Rough figures, taken from calculations and perturbed at random

* monoclinic HfO2 (P21/c), Sr on Hf's site next to Ti on Hf's site: approximate HSE06 (remark: the host may rearrange around Sr_Hf–Ti_Hf(0)) position of the 0/-2 level above the VBM 1.4 eV